Machine-learning estimates, not calculations

Task: estimate the ML-predicted r2SCAN result for Zr_int with charge +2 in WSe2 in P63/mmc (bulk 2H).
Answer: activation energy for migration 1.72 eV

Task: estimate the surrogate HSE06 result for a single O vacancy in the first coordination shell of an extra Be atom between lattice sites in HfZrO4 in Pc (an ordered alloy).
Answer: energy released by the reaction v_O(0) + Be_i(+2) → v_O–Be_i(+2) 1.24 eV